Estimates for ideal, clean interfaces

Crystal; Functional; Remark; W_sep [J/m2]
tetragonal TaMoN(001) on FeB-type TiB(210); ML-r²SCAN+rVV10; -; 3.9
hexagonal NiSb(10-11) on hexagonal LaGa2(0001); ML-r²SCAN+rVV10; -; 2.7
I-42d CaGeN2(110) on Pnma Ca2Ge(001); ML-r²SCAN+rVV10; -; 1.3
monoclinic Pt5Se4(001) on ε-Cu15Si4(110); ML-r²SCAN+rVV10; -; 2.1
C2/c Cu6Sn5(001) on Pm-3m TiRe(110); ML-r²SCAN+rVV10; -; 3.4
M-LiTa3O8(010) on cubic ScPdSb(110); ML-r²SCAN+rVV10; -; 1.1
Fm-3m Pt(110) on Fd-3m Ge(100); ML-r²SCAN+rVV10; this method failed a lab check: work of separation; 4.4
NiAs-type RhTe(10-10) on tetragonal Y2BiO2(103); ML-r²SCAN+rVV10; -; 0.7